Rough figures, taken from calculations and perturbed at random.

Here the energy barrier for migration in at least the [0 1 1] direction for Zr migration by the vacancy mechanism in NiSi2 (Fm-3m, fluorite-type, on Ni's site, paired with a vacancy of Ni) (remark: In r2SCAN the search met a form with two or more host atoms on other elements' sites, 2.4 eV under the path's top; The r2SCAN search in 96 sites also met a path whose top is at only about 3.2 eV) is given by approximate r²SCAN as 3.61 eV.
The value we adopt for the approximate HSE06 (Ansatz, unrelaxed, k points: 2) E_seg relative to the bulk of B at film void site 2 (neighbors Ti ×3, Ge ×2, Si ×4) in a-Ti₀.₅₀(Si,Ge)0.50/Si₀.₅Ge₀.₅ contact stack sample #16 is about 0.0 eV.
Property: impurity segregation energy (interface minus bulk GaAs); system: B incorporated on Ga or In sites at the In₀.₂₅Ga₀.₇₅As/GaAs(001) heterojunction interface (impurity sheet density 1.56×10¹⁴ cm⁻²); approximate r²SCAN value: -0.1 eV.
Approximate HSE predicts the metastable trap depth E_c − E_t (+1/0) for a S substitutional on O complexed with a H interstitial (S_O–Hᵢ) in alpha-quartz silicon(IV) oxide (P3₂21) to be about 2.34 eV.
With approximate r²SCAN, the migration energy in the (0 0 1) plane for Cu migration by the interstitial mechanism in BN (P63/mmc, hexagonal, charge 0, unpaired electrons: 1) is about 0.20 eV.
When a C substitutional on P complexed with a Zn substitutional on In (C_P–Zn_In) in zinc-blende indium monophosphide (remark: C_P–Zn_In(+2) can rearrange into a lower defect; the host may rearrange around C_P–Zn_In(+2)) is treated with approximate HSE, the metastable trap depth E_c − E_t (+2/+1) is about 1.5 eV.
Applied to V_Cu-mediated Ga_Cu diffusion in fcc copper, approximate r²SCAN gives the formation energy of a vacancy as about 1.13 eV.
Question: For monolayer CaFI stacked on monolayer MoS₂, what is the CBO (CaFI relative to MoS₂) in approximate r2SCAN+rVV10 with HSE06 band edges? Answer: 2.71 eV.
The predicted metastable trap level E_t − E_v (+3/+2) for Si on Zn's site next to Sn on Zn's site in wurtzite ZnO (P63mc), using approximate HSE, is about 1.32 eV.
We consider V_Ga-mediated Mg_Ga diffusion in zinc-blende gallium monoarsenide (charge state -4) (remark: The guest and the vacancy have formal charges of one sign, so they may repel, and be kept together only by the definition; In r2SCAN a form with the empty site further from the guest, or the host further rearranged, lies up to 0.2 eV below the lowest compact form; The r2SCAN search in 216 sites also met a path whose top is at only about 1.8 eV), for which the approximate HSE barrier to long-range migration in three dimensions is 2.14 eV.
The value we adopt for the approximate r2SCAN with HSE06 band edges barrier height Φ_Bp of NiGe on top of ZnTe(001) (remark: this method failed a lab check: a barrier's change between two contacts on one III–V crystal; this method failed a lab check: a barrier's change between two nitrides or other such compounds on Si or Ge) is 1.2 eV.
The metastable trap level E_t − E_v (+6/+5) obtained with approximate r²SCAN for a C substitutional on O complexed with a La substitutional on Al (C_O–La_Al) in sapphire (aluminum(III) oxide) (remark: C_O–La_Al(+6) may not be converged; the host may rearrange around C_O–La_Al(+6)) is 0.8 eV.
Result for Y on Al's site next to Zn on Al's site in α-Al2O3 (R-3c), approximate r²SCAN level, energy of the lowest-lying structure found with net charge -1 and pair distance 3.85 Å, referenced to the closest pair: 0.1 eV.
The approximate HSE metastable trap level E_t − E_v (+4/+3) for a N substitutional on O complexed with a P substitutional on Si (N_O–P_Si) in zircon-type ZrSiO₄ (remark: the host may rearrange around N_O–P_Si(+3)) is 0.5 eV.
Modelling the In₀.₂₅Ga₀.₇₅As/GaAs(001) heterojunction with an interfacial N_As defect (impurity sheet density 1.56×10¹⁴ cm⁻²) with approximate HSE, one finds that the impurity segregation energy (interface minus bulk In₀.₂₅Ga₀.₇₅As) is -0.02 eV.
The entry for Bi in place of Ge at the interface of GaAs on Ge(110) (1.46×10¹⁴ per cm²) records the approximate HSE relative energy E_rel on a lattice site in the 1st atomic plane of Ge (main interface site taken as zero) as 0.03 eV.
When interstitial Ga (Gaᵢ) diffusion in rhombohedral lanthanum aluminium oxide (charge state +1) is treated with approximate r²SCAN, the barrier to long-range migration in three dimensions is 1.25 eV.
When a Ga substitutional on Al complexed with a N substitutional on O (Ga_Al–N_O) in θ-aluminum(III) oxide (C2/m) is treated with approximate r²SCAN, the energy of the lowest-lying structure found with net charge -1 and pair distance 3.42 Å, referenced to the closest pair is 0.2 eV.
